Estimated by a model fitted to DFT

## film of rhombohedral MoB<sub>2</sub>(10-14) on rhombohedral Sb(0001)
ML-estimated r2SCAN+rVV10 results
W<sub>sep</sub>: 1.21 J/m2

## film of cubic Co<sub>2</sub>MnSn(111) on cubic Al(111)
ML-estimated r2SCAN+rVV10 results
W<sub>sep</sub>: 3.95 J/m2

## film of orthorhombic Cu<sub>3</sub>Al(021) on orthorhombic Cu<sub>2</sub>CdSiSe<sub>4</sub>(010)
ML-estimated r2SCAN+rVV10 results
remark: this method failed a lab check: work of separation
W<sub>sep</sub>: 1.03 J/m2

## film of cubic Pd(110) on orthorhombic Pd<sub>2</sub>B(110)
ML-estimated r2SCAN+rVV10 results
W<sub>sep</sub>: 3.28 J/m2

## film of cubic Bi<sub>2</sub>Ir<sub>2</sub>O<sub>7</sub>(110) on cubic KI(110)
ML-estimated r2SCAN+rVV10 results
remark: this method failed a lab check: work of separation
W<sub>sep</sub>: 0.7 J/m2

## film of trigonal Te(10-10) on tetragonal LuPO<sub>4</sub>(100)
ML-estimated r2SCAN+rVV10 results
W<sub>sep</sub>: 0.33 J/m2

## film of cubic AlP(100) on tetragonal InGaP<sub>2</sub>(112) [zincblende (110)]
ML-estimated r2SCAN+rVV10 results
W<sub>sep</sub>: 1.49 J/m2

## film of cubic ScPt<sub>3</sub>(111) on cubic Ni(111)
ML-estimated r2SCAN+rVV10 results
W<sub>sep</sub>: 3.92 J/m2

## P6/mmm TaB2(10-11) on P42/mnm V8N(100)
ML-estimated r2SCAN+rVV10 results
W<sub>sep</sub>: 5.42 J/m2

## film of hexagonal Co(0001) on orthorhombic LaRh(001)
ML-estimated r2SCAN+rVV10 results
W<sub>sep</sub>: 2.74 J/m2

## film of cubic Fe<sub>4</sub>N(110) on orthorhombic Pd<sub>3</sub>Te<sub>2</sub>(010)
ML-estimated r2SCAN+rVV10 results
W<sub>sep</sub>: 3.25 J/m2

## film of rhombohedral AlF<sub>3</sub>(11-20) on cubic Rb<sub>2</sub>Te(110)
ML-estimated r2SCAN+rVV10 results
W<sub>sep</sub>: 0.52 J/m2